Rough figures, taken from calculations and perturbed at random

crystal	symmetry	case	functional	remark	result
HfO2	Pca21	nearest-neighbour configuration of Sr at a site normally held by Hf and the N-on-O substitution	approximate HSE06	-	energy of the -1/-2 transition above the valence band top 2.61 eV
wurtzite AlN	P63mc	complex of substitutional B on the Al sublattice and Si substituting for Al	approximate HSE06	-	0/-1 ionization level above the VBM 5.34 eV
α-Al2O3	R-3c	one La atom in place of a host Al atom as a nearest neighbour of an extra Cu atom between lattice sites	approximate HSE06	La_Al–Cu_i(+2) is lower with its parts further apart	E(+3/+2) − E_VBM 0.49 eV
monoclinic ZrO2	P21/c	Ge-on-Zr substitution next to the Zr monovacancy	approximate HSE06	the host may rearrange around Ge_Zr–v_Zr(0); the host may rearrange around Ge_Zr–v_Zr(-2)	ε(0/-2) above the valence band maximum 1.47 eV
beta-Si3N4	-	nearest-neighbour configuration of the C_Si substitutional defect and an extra H atom between lattice sites	approximate HSE06	-	thermodynamic +1/-1 level above the valence band 3.2 eV
Hf0.5Zr0.5O2 in hafnia's polar orthorhombic form, with Hf and Zr in alternate (001) planes	-	carbon at an oxygen site	approximate HSE06	-	ε(+3/+2) − E_V 3.53 eV
crystalline InGaZnO4, with Ga and Zn ordered in rows	-	substitutional N on the O site with a vacancy on the Zn sublattice as its nearest neighbour	approximate HSE06	N_O–v_Zn(+3) can rearrange into a lower defect; the host may rearrange around N_O–v_Zn(+3); N_O–v_Zn(+2) can rearrange into a lower defect; the host may rearrange around N_O–v_Zn(+2); N_O–v_Zn can rearrange into a lower defect	location of ε(+3/+2) above the valence band edge 1.2 eV
bixbyite Y2O3	-	Ca on Y's site next to N on O's site	approximate HSE06	-	+1/-1 ionization level above the VBM 1.65 eV
beta-Ga2O3	C2/m	C_O-Li_Ga complex	approximate HSE06	C_O–Li_Ga(-1) has rearranged away from the named sites	transition level for +2/-1 relative to the VBM 3.17 eV